Estimates from a network trained on simulations for materials that may not exist:

[ML-r2SCAN+U] Mg7Sc8Zn8HgO32 [No. 1]: bulk modulus = 149 GPa
[ML-r2SCAN meta-GGA] Lu15YO24 [C2]: bulk modulus = 164 GPa
[ML-r2SCAN meta-GGA] ThIrSi [No. 109]: bulk modulus = 153 GPa
[ML-r2SCAN meta-GGA] Hf3Ir2In [No. 123]: bulk modulus = 156 GPa